Machine-learning estimates, not calculations

ML-estimated HSE06 predicts that a complex of substitutional Cl on the C sublattice and S at a C site in 3C-SiC in F-43m has a fixed-charge binding energy (q = +2) of -0.28 eV.
ML-predicted HSE06 gives F replacing an O atom paired with Se substituting for O in polar orthorhombic HfO2 a fixed-charge binding energy for F_O(+1) + Se_O(0) → F_O–Se_O(+1) of 0.25 eV.